Values estimated by a neural network for real and hypothetical materials (not first-principles results):

With ML-r²SCAN, we obtain for a neutral vacant Se site in AgAlSe$_{2}$ (P6$_{3}$/mmc) (Se-rich chemical potentials) a formation energy of 2.2 eV. Calculations on amorphous As61Y39 oxide with an ML model of a learned potential yield a density of 4.3 g/cm³. Calculations on an Au-on-N substitution in Ag$_{2}$BaCaN$_{2}$ (Cm) with ML-r²SCAN with HSE06 band edges (remark: further charges may be stable) yield a transition level above valence band (0/-1) of 1.0 eV. With ML-r²SCAN+rVV10, we obtain for a stack of two TaRhSe$_{4}$ monolayers (remark: this method failed a lab check) a work of separation of 0.34 J/m². Calculations on BiCa$_{2}$Zn$_{2}$ (Cmmm) with ML-r²SCAN yield a shear modulus of 25 GPa. With ML-r²SCAN+rVV10, we obtain for amorphous Nb76Ba24 oxynitride with 41% N (remark: a learned potential made the glass) a formation energy of -2.3 eV/atom. Calculations on B$_{3}$BeO$_{13}$P$_{3}$ (P2$_{1}$/m) with ML-r²SCAN+U yield a bulk modulus of 70 GPa. With ML-r²SCAN, we obtain for the (11-21) surface of ScCuIr (P-62m) an adsorption energy of S by r2SCAN of -2.8 eV.